Surrogate-model predictions for materials that may not exist:

With ML-r2SCAN+rVV10, we obtain for Be2Nb9I28 [P-3m1] a hole effective mass of 6.8 mₑ. Calculations on MgOsF6 [R-3] with ML-r²SCAN yield a hole effective mass of 19.1 mₑ. Calculations on C14H13Cl2BrO4 [R3] with ML-r2SCAN+rVV10 yield a hole effective mass of 11.8 mₑ. With ML-r²SCAN, we obtain for SnSr3OSe4 [Pmc21] a hole effective mass of 1.59 mₑ. Calculations on HgTa2Sc4Mg3O15 [Pmm2] with ML-r²SCAN yield a hole effective mass of 2.36 mₑ. Calculations on Zr7HfSr2Ba6O24 [C2/m] with ML-r²SCAN yield a hole effective mass of 2.73 mₑ. Calculations on MoAlO4 [C2/m] with ML-r2SCAN+U yield a hole effective mass of 3.8 mₑ. With ML-r²SCAN, we obtain for K4Nd28ThC2O45 [P-1] a hole effective mass of 22.7 mₑ. Calculations on VBi2KO6 [R3] with ML-r2SCAN+U yield a hole effective mass of 3.12 mₑ. Calculations on Y4C3 [I-43d] with ML-r²SCAN yield a hole effective mass of 0.289 mₑ. With ML-r2SCAN+U+rVV10, we obtain for MnRb4Cl6 [Im-3m] a hole effective mass of 9.2 mₑ. Calculations on RbLiN2O6 [P3m1] with ML-r²SCAN yield a hole effective mass of 10.6 mₑ.